Compound	Space group	System	Method	Ionisation energy [eV]
Ca2MnGe2O7(110)	P-42_1m	from the bulk band edges	ML-r²SCAN+U	5.08